However they are worded, all statements below give machine-learned estimates of the named method's results, not calculations or measurements. Some random noise has been added.

Next is Ca-terminated calcium stannate (010) covered first with 12.8 atoms of C per square nanometre and then with silver (111) (remark: not checked against measurements), where ML-estimated DFT (r2SCAN) puts the film-substrate work of separation (including relaxation, with the impurity remaining on the surface where it is more stable) at 0.5 J/m².
The ML-estimated r2SCAN+rVV10 functional places the relaxed separation energy per unit area for a layer of platinum (111) on a substrate of baddeleyite-type hafnium oxide (-111) with F at a dose of 3.4e14 cm^-2 sandwiched between them (remark: this method failed a lab check: a work of adhesion's change between two substrates) at 1.32 J/m².
Within ML-estimated r2SCAN+rVV10, the interfacial work of separation for yttrium fluoride (111) coated with iridium (111), with F impurities at 5.0e14 cm⁻² at the boundary (remark: this method failed a lab check: a work of adhesion's change between two substrates) comes to about 1.0 J/m².
The ML-estimated DFT (r2SCAN) functional places the relaxed film-substrate work of separation for the tin (100)/W-terminated tungsten carbide (0001) interface with 11.4 atoms of Mg per square nanometre (remark: not checked against measurements) at about 1.6 J/m².
ML-estimated r2SCAN+rVV10 relaxed work of separation (impurity left on the energetically preferred surface) for palladium (111) on tantalum hemicarbide (01-12) with 13.3 atoms of C per square nanometre where the two meet (remark: this method has passed no lab check, and failed one on pairs that react): 2.9 J/m².
For reference, the ML-estimated r2SCAN+rVV10 work of adhesion (energy per area to part the interface into relaxed surfaces, leaving the impurity where the energy is lower) for a film of lead (111) on ruthenium diboride (110) with 1.4e15 H atoms per square centimetre at the interface (remark: this method has passed no lab check, and failed one on pairs that react) is 0.6 J/m².
The table lists the ML-estimated r2SCAN+rVV10 work of separation for silver (001) bonded to C49-type titanium disilicide (111) with Zr at a dose of 1.1e15 cm^-2 in between (remark: this method has passed no lab check, and failed one on pairs that react) as 2.8 J/m².
Modelling the bismuth (0001)/gallium nitride (10-10) interface with 6.1e14 S atoms per square centimetre (remark: not checked against measurements) with ML-estimated DFT (r2SCAN), one finds that the relaxed adhesion energy (work per area to split the interface, minimized over which surface keeps the impurity) is 0.6 J/m².
If you need the interfacial work of separation (both surfaces relaxed, impurity retained by the one that binds it more strongly) for the iridium (111)/lanthanum phosphate (001) boundary decorated with 0.29 ML of S (remark: not checked against measurements), ML-estimated DFT (r2SCAN) gives about 0.1 J/m².
Using ML-estimated DFT (r2SCAN), we find that the work of separation (relaxed, with the impurity staying on whichever surface gives the lower energy) for the molybdenum (110)/C-terminated ditungsten carbide (110) stack with 3.8 C atoms per square nanometre between the layers (remark: not checked against measurements) is 3.4 J/m².
Entry for a layer of vanadium (110) on a substrate of Zr-terminated zirconium tin carbide (0001) with an amount of Mn equivalent to 1/3 ML sandwiched between them (remark: not checked against measurements): ML-estimated DFT (r2SCAN) relaxed separation work = about 3.58 J/m².
Q: What is the ML-estimated DFT (r2SCAN) relaxed work of separation (cost per unit area of detaching the film, with the impurity on the more favourable face) for the interface between copper (001) and tin dioxide (110) containing Zr at 0.85 monolayer coverage (remark: not checked against measurements)? A: about 0.6 J/m².
Modelling the silver (001)/tantalum disilicide (0001) interface after the addition of 1.17 ML of F (remark: not checked against measurements) with ML-estimated DFT (r2SCAN), one finds that the interfacial work of separation (both surfaces relaxed, impurity retained by the one that binds it more strongly) is 0.7 J/m².
Our ML-estimated r2SCAN+rVV10 estimate of the work of separation (relaxed, with the impurity staying on whichever surface gives the lower energy) for the lead (001)/Sn-terminated zirconium tin carbide (0001) interface after the addition of F at a dose of 2.2e14 cm^-2 (remark: this method has passed no lab check, and failed one on pairs that react) is 1.07 J/m².
The ML-estimated r2SCAN+rVV10 result for the relaxed work of separation (cost per unit area of detaching the film, with the impurity on the more favourable face) of cobalt (0001) bonded to tungsten disilicide (001) with C at a coverage of 0.42 ML in between (remark: this method has passed no lab check, and failed one on pairs that react) is 3.2 J/m².
Our ML-estimated r2SCAN+rVV10 estimate of the relaxed work of separation (impurity left on the energetically preferred surface) for CuAu (101) bonded to molybdenum dioxide (-101) with 6.5 atoms/nm² of N in between (remark: this method has passed no lab check, and failed one on pairs that react) is 0.9 J/m².
